AlInSe3 (aluminum indium selenide) is characterized by a room-temperature ML-estimated bandgap of 2.2 eV.